All values below are estimates from a machine-learned model of what the named method would give, not calculations or measurements. Some random noise has been added.

For the best-site segregation energy for one Co atom in an interstitial position in the interfacial region of GdSi (FeB type)/Si(110) (remark: an idealized interface), the ML-predicted r2SCAN value is -2.4 eV.
Method: ML-predicted HSE06; property: neutral-pair binding energy (positive when the pair is more stable than its separate neutral parts); structure: Re on the Ge sublattice in the first coordination shell of an interstitial Zr atom in germanium; value: 2.24 eV.
The ML-predicted r2SCAN prediction for the work of separation (relaxed separated slabs minus the joined interface, per unit area, with the impurity on its preferred side) of Rh(001) on Ga2O3(11-20) (corundum structure) with N impurities at 1.2e15 cm⁻² trapped beneath the film (remark: not checked against measurements) is about 0.2 J/m2.
If ML-predicted r2SCAN+rVV10 is used for a layer of Co(0001) on a substrate of PtCoO2(01-12) (delafossite structure) with N at 2.9 atoms per nm² sandwiched between them (remark: this method has passed no lab check, and failed one on pairs that react), the resulting relaxed work of separation (cost per unit area of detaching the film, with the impurity on the more favourable face) is 2.1 J/m2.
